Q: What does ML-r²SCAN+rVV10 give for hafnium aluminum oxynitride glass (Al/(Hf+Al) = 0.32, N/(N+O) = 0.38) (remark: a learned potential made the glass)?
A: The formation energy is -2.8 eV/atom.

Q: What does ML-r²SCAN+rVV10 give for Hf₀.₅₁La₀.₃₅Ti₀.₁₄O₁.₈₂ glass (remark: a learned potential made the glass)?
A: The formation energy is -3.7 eV/atom.

Task: estimate the ML-r²SCAN+rVV10 result for Ga₀.₁₂As₀.₀₉Se₀.₇₉ glass (remark: a learned potential made the glass).
Answer: formation energy -0.1 eV/atom

Task: estimate the ML-r²SCAN+rVV10 result for Zn₀.₅₉In₀.₁₉W₀.₁₂Ga₀.₁O₁.₃₉ glass (remark: a learned potential made the glass).
Answer: formation energy -1.8 eV/atom

Task: estimate the ML-r²SCAN result for amorphous Zr68Ca32 (remark: a learned potential made the glass).
Answer: formation energy 0.2 eV/atom

Task: estimate the ML-r²SCAN+rVV10 result for Cu₀.₈₁H₀.₁₉ glass (ρ = 1.858 g/cm³) (remark: a learned potential made the glass).
Answer: formation energy 0.2 eV/atom

Q: What does ML-r²SCAN+rVV10 give for amorphous Y78Sc22 oxynitride with 50% N (remark: a learned potential made the glass)?
A: The formation energy is -2.7 eV/atom.

Q: What does ML-r²SCAN+rVV10 give for boron-carbon-hydrogen glass (12 at.% B, 77 at.% C and 11 at.% H, ρ = 2.814 g/cm³) (remark: a learned potential made the glass)?
A: The formation energy is 0.5 eV/atom.

Task: estimate the ML-r²SCAN+rVV10 result for silicon niobium oxynitride glass (Nb/(Si+Nb) = 0.16, N/(N+O) = 0.11) (remark: a learned potential made the glass).
Answer: formation energy -2.7 eV/atom

Q: What does ML-r²SCAN+rVV10 give for Al₀.₈₈O₀.₁₂ glass (ρ = 2.329 g/cm³) (remark: a learned potential made the glass)?
A: The formation energy is -0.4 eV/atom.

Task: estimate the ML-r²SCAN+rVV10 result for Te₀.₇Ta₀.₃O₂.₁₅ glass (remark: a learned potential made the glass).
Answer: formation energy -1.7 eV/atom

Task: estimate the ML-r²SCAN result for Co-Ti-B glass (10 at.% Ti and 10 at.% B, balance Co) (remark: a learned potential made the glass).
Answer: formation energy 0.0 eV/atom

Q: What does ML-r²SCAN+rVV10 give for Nb₀.₁₈Te₀.₈₂ glass (remark: a learned potential made the glass)?
A: The formation energy is -0.1 eV/atom.

Task: estimate the ML-r²SCAN+rVV10 result for amorphous Nb76Te24 oxide (remark: a learned potential made the glass).
Answer: formation energy -2.5 eV/atom

Q: What does ML-r²SCAN+rVV10 give for amorphous Fe47Ta46Zr7 oxide (remark: a learned potential made the glass)?
A: The formation energy is -2.7 eV/atom.

Q: What does ML-r²SCAN+rVV10 give for B-Si glass (39 at.% Si, balance B, ρ = 2.507 g/cm³) (remark: a learned potential made the glass)?
A: The formation energy is 0.3 eV/atom.